Calculated results with some random noise added

Q: What does approximate HSE06 give for O-site N next to a La vacancy in rhombohedral lanthanum aluminate [R-3c, #167]?
A: The (-4/-3) CTL above the VBM is 2.88 eV.

Task: estimate the approximate HSE06 result for interstitial Fe in diamond cubic Si [Fd-3m].
Answer: (0/+1) CTL above the VBM 1.08 eV

Q: What does approximate HSE06 give for Sc on Si's site next to a vacancy of C in 4H-SiC [P63mc]?
A: The (-2/-1) CTL above the VBM is 3.1 eV.

Task: estimate the approximate HSE06 result for O-site C next to O-site F in o-hafnium oxide [Pca21, #29] (remark: the host may rearrange around C_O–F_O(+7); C_O–F_O(+7) may not be converged; the host may rearrange around C_O–F_O(+5); C_O–F_O(+5) may not be converged).
Answer: (+5/+7) CTL above the VBM 2.02 eV

Task: estimate the approximate HSE06 result for Zr-site Mg next to Zr-site Nb in baddeleyite (zirconia).
Answer: (-3/-2) CTL above the VBM 4.8 eV

Q: What does approximate HSE06 give for Sc on Hf's site next to W on Hf's site in HfZrO4 [Pc] (an ordered alloy)?
A: The (0/+1) CTL above the VBM is 2.9 eV.

Q: What does approximate HSE06 give for Y-site Hf next to an O vacancy in cubic yttrium oxide?
A: The (-1/0) CTL above the VBM is 5.43 eV.

Q: What does approximate HSE06 give for P-site O next to P-site O in zinc-blende gallium phosphide [F-43m, #216] (remark: the host may rearrange around O_P–O_P(0))?
A: The (0/+2) CTL above the VBM is 0.67 eV.

Task: estimate the approximate HSE06 result for O on N's site next to O on N's site in wurtzite AlN [P63mc].
Answer: (-2/0) CTL above the VBM 5.19 eV

Task: estimate the approximate HSE06 result for Si-site C next to a Ge vacancy in zinc-blende GeSi [F-43m, #216] (atomically ordered alloy) (remark: C_Si–v_Ge(-1) can rearrange into a lower defect; C_Si–v_Ge(-2) can rearrange into a lower defect).
Answer: (-2/-1) CTL above the VBM -0.15 eV

Task: estimate the approximate HSE06 result for C on O's site next to Y on Al's site in alpha-Al2O3 [R-3c] (remark: C_O–Y_Al(+6) may not be converged; C_O–Y_Al(+4) may not be converged; the host may rearrange around C_O–Y_Al(+4); the host may rearrange around C_O–Y_Al(+6)).
Answer: (+4/+6) CTL above the VBM 0.99 eV

Task: estimate the approximate HSE06 result for O vacancy in hexagonal La2O3 [P-3m1].
Answer: (-2/0) CTL above the VBM 5.05 eV

Q: What does approximate HSE06 give for Cd-site Na next to a Cd vacancy in zinc-blende cadmium telluride [F-43m, #216]?
A: The (-1/0) CTL above the VBM is 0.5 eV.

Task: estimate the approximate HSE06 result for Al on Ga's site next to interstitial Ga in beta-Ga2O3 [C2/m].
Answer: (+1/+3) CTL above the VBM 3.35 eV

Q: What does approximate HSE06 give for Cu on Zn's site next to a vacancy of O in wurtzite ZnO [P63mc]?
A: The (-1/+1) CTL above the VBM is 2.03 eV.

Q: What does approximate HSE06 give for Si-site Hf next to Si-site Zr in alpha-quartz silica [P3221, #154]?
A: The (0/+1) CTL above the VBM is 0.82 eV.